- NbPt2 on F-terminated diamond(001): ML-r2SCAN meta-GGA specific interface energy γ_i -1.56 J m⁻²
- Ti3SiC2 on β-Ga2O3(-201): ML-r2SCAN meta-GGA specific interface energy γ_i -3.55 J m⁻²
- film of Mo2B on ZnO(10-10): ML-r2SCAN meta-GGA specific interface energy γ_i 1.96 J m⁻²
- film of La3Sn7 on AlGaN2(0001): ML-r2SCAN meta-GGA specific interface energy γ_i 0.94 J m⁻²